Wherever a method is named below, the value is a machine-learned estimate of what it would give, not a calculation or measurement. Some random noise has been added.

Within estimated DFT-HSE06, the pairing energy (isolated neutral defects minus neutral pair, positive if bound) for a pair of adjacent defects in 1L MoS2 comprising one Hf atom adsorbed on the sheet and one O atom adsorbed on the sheet comes to 3.77 eV.
Evaluating the interstitial binding energy (relative to the existing neutral cluster and a distant neutral interstitial, positive if bound) for the Ru_i defect added to a complex of one vacancy and four Te on adjoining lattice sites in diamond-cubic Ge (Fd-3m) with estimated DFT-HSE06 gives 1.51 eV.
At the estimated r2SCAN+rVV10 level, the separation energy per unit area (after relaxation, impurity kept on the side that minimizes the energy) for the interface between Sr(111) and Al-terminated V2AlC(0001) containing 13.1 atoms of Cr per square nanometre (remark: this method has passed no lab check, and failed one on pairs that react) is 1.92 J/m^2.
Entry for Na on Si's site next to O on Si's site in diamond cubic Si (Fd-3m): estimated DFT-HSE06 binding energy of the complex (positive if bound) for neutral pair from neutral constituents = 3.24 eV.
When the nickel-sodium pair (Ni(In)–Na(i)) in CuAu-I ordered In0.5Ga0.5As (#115, ordered mixed crystal) is treated with estimated DFT-HSE06, the binding energy (positive if they attract) (between neutral defects) is 0.47 eV.
For W(110) in contact with ThO2(111) across an interface containing H at 0.20 monolayer coverage (remark: not checked against measurements), the estimated DFT-r2SCAN relaxed film-substrate work of separation is about 0.92 J/m^2.
For the complex formed when O at an interstitial site joins a single N2V defect in diamond cubic silicon (Fd3̄m, cubic), estimated DFT-HSE06 gives the sequential binding energy (energy with which the preformed neutral cluster holds one further neutral interstitial) as 2.9 eV.
For the interfacial work of separation for Pt(111) in contact with VN(001) across an interface containing an amount of F equivalent to 1/4 ML (remark: this method has passed no lab check, and failed one on pairs that react), the estimated r2SCAN+rVV10 value is 0.7 J/m^2.
Note that the estimated DFT-HSE06 binding energy (positive if they attract) (between neutral defects) for the W–Ba complex (W_Si–Ba_Si) in diamond cubic Si is about 2.6 eV.
In the estimated r2SCAN+rVV10 description of a film of Sb(0001) on C54-structured TiSi2(001) with S at an areal density of 5.1 nm^-2 at the interface (remark: this method has passed no lab check, and failed one on pairs that react), the work of separation (relaxed, with the impurity staying on whichever surface gives the lower energy) is 0.43 J/m^2.
The total binding energy (neutral cluster relative to all its separate neutral parts, positive if bound) that estimated DFT-HSE06 assigns to a cluster of two Sn and one Sb substituted next to a vacancy in diamond cubic Si (Fd-3m) is about 3.6 eV.
The entry for the H–Ta complex (H_{P}–Ta_{In}) in zincblende indium(III) phosphide records the estimated DFT-HSE06 binding energy (positive means attraction) for neutral defects as 0.63 eV.
Estimated DFT-r2SCAN puts the interfacial dopant segregation energy for the Ti interstitial sitting between the Lu3Si5 (AlB2 type with ordered vacancies) film and the Si(111) surface (remark: an idealized interface) at about -0.2 eV.
For Nb(110) on tetragonal zirconia-structured ZrO2(101) with 2.9e14 N atoms per square centimetre where the two meet (remark: this method failed a lab check: a work of adhesion's change between two substrates), the estimated r2SCAN+rVV10 relaxed work of adhesion is 2.03 J/m^2.
